Estimated by a model fitted to DFT

tetragonal PrOCl(001)/monoclinic Li$_3$TaO$_4$(001) stack by ML-r2SCAN+rVV10 => work of separation 0.64 J/m²
tetragonal W$_2$B(101)/cubic ZrMo$_2$(111) stack by ML-r2SCAN+rVV10 => work of separation 5.66 J/m²
hexagonal Hf$_3$Al$_3$C$_5$(0001)/trigonal Ti$_6$O(0001) stack by ML-r2SCAN+rVV10 => work of separation 3.31 J/m²
tetragonal Nb$_5$Se$_4$(110)/cubic KBr(110) stack by ML-r2SCAN+rVV10 (remark: this method failed a lab check: work of separation) => work of separation 0.32 J/m²
rhombohedral RbNdS$_2$(0001)/tetragonal KInTe$_2$(100) stack by ML-r2SCAN+rVV10 => work of separation 0.29 J/m²
P63/mmc Ti3Al(10-10) on C2/m CoGe(001) by ML-r2SCAN+rVV10 => work of separation 4.47 J/m²
hexagonal ZrB$_2$(0001)/rhombohedral LaAlO$_3$(0001) stack by ML-r2SCAN+rVV10 (remark: this method failed a lab check: work of separation) => work of separation 1.69 J/m²
cubic Co$_2$FeAl(100)/hexagonal NbB$_2$(11-20) stack by ML-r2SCAN+rVV10 => work of separation 4.6 J/m²
K(110)/N-terminated tungsten carbide-structured TaN(10−12) stack by ML-r2SCAN+rVV10 (remark: this method has passed no lab check, and failed one on pairs that react) => work of separation 1.32 J/m²
cubic Mo$_3$Ga(100)/hexagonal Nb$_3$S$_4$(10-10) stack by ML-r2SCAN+rVV10 => work of separation 2.49 J/m²
I4/mcm Zr2Ni(110) on C2/m NbAs2(10-1) by ML-r2SCAN+rVV10 => work of separation 3.35 J/m²
tetragonal Ta$_4$N$_5$(001)/cubic YPd$_3$(111) stack by ML-r2SCAN+rVV10 => work of separation 2.49 J/m²
tetragonal TaP(001)/orthorhombic Cu$_3$Al(001) stack by ML-r2SCAN+rVV10 => work of separation 4.2 J/m²
P-3m1 Ta2C(0001) on Pm-3m ScPt(111) by ML-r2SCAN+rVV10 => work of separation 3.83 J/m²
hexagonal CaIn$_2$P$_2$(0001)/cubic ZrO$_2$(111) stack by ML-r2SCAN+rVV10 => work of separation 0.96 J/m²
rhombohedral NaRhO$_2$(10-14)/rhombohedral CuRhO$_2$(01-12) stack by ML-r2SCAN+rVV10 => work of separation 2.54 J/m²
cubic HoHg(110)/4H SiC(10-10) stack by ML-r2SCAN+rVV10 (remark: this method failed a lab check: work of separation) => work of separation 2.99 J/m²
hexagonal AuSn(10-10)/rhombohedral KSmS$_2$(0001) stack by ML-r2SCAN+rVV10 (remark: this method failed a lab check: work of separation) => work of separation 0.3 J/m²
cubic CoSi(100)/cubic Ti$_3$AlC(100) stack by ML-r2SCAN+rVV10 => work of separation 4.25 J/m²
monoclinic TiO(20-1)/cubic BaSnO$_3$(100) stack by ML-r2SCAN+rVV10 (remark: this method failed a lab check: work of separation) => work of separation 3.19 J/m²
Fm-3m NbC(100) on P43212 ZnP2(001) by ML-r2SCAN+rVV10 (remark: this method failed a lab check: work of separation) => work of separation 0.89 J/m²
cubic DyH$_2$(110)/trigonal La$_2$O$_2$Se(0001) stack by ML-r2SCAN+rVV10 (remark: this method failed a lab check: work of separation) => work of separation 0.94 J/m²
hexagonal NbAu$_2$(11-20)/orthorhombic Ru$_5$Si$_3$(100) stack by ML-r2SCAN+rVV10 => work of separation 4 J/m²
Ag(001)/Li$_2$CO$_3$(001) stack by ML-r2SCAN+rVV10 (remark: this method failed a lab check: a work of adhesion's change between two substrates) => work of separation 0.41 J/m²